Estimates, from a fitted model

For each compound: ML-estimated formation enthalpy [eV atom⁻¹]; ML-estimated fusion temperature [K]; ML-estimated volume per atom [Å³ per atom]; ML-estimated thermal conductivity λ [W/(m K)]
Na5BiF8 -2.74 920 13.92 1.3
I4/mmm LiH2 -0.28 480 7.99 8
Pb0.41Mn2.59O4 -1.91 1600 10.72 2.7
Si0.96Ge0.04 -0.05 1500 20.2 46
Sr3As2O8 -2.62 1900 13.89 2.5
BH3Se3 -0.21 400 18.86 1.9
Nb2Hg2Cl4O17 -0.67 590 15.44 1.0
Sc2TiCu2 -0.20 1200 17.39 20